Machine-learning estimates for known or invented materials

Within ML-r²SCAN+rVV10, Pr3ScBi2S3O6 (P-1) is found to have a shear modulus of 45 GPa. CaYbNBr (R3m) was studied in ML-r2SCAN, where its shear modulus equals 40 GPa. Within ML-r2SCAN, GdO (Fm-3m) is found to have a shear modulus of 77 GPa. Within ML-r2SCAN, Ni2Pd9AlSe2 (P4/mmm) is found to have a shear modulus of 46 GPa. Within ML-r2SCAN, Ba2AgIn2 (C2/m) is found to have a shear modulus of 12 GPa. Within ML-r²SCAN+rVV10, Cs2MgCdAs2 (P-4m2) is found to have a shear modulus of 17 GPa. BaAu4Ge12 (Im-3) was studied in ML-r2SCAN, where its shear modulus equals 24 GPa. CeCoGe (P6_3/mmc) was studied in ML-r2SCAN, where its shear modulus equals 36 GPa.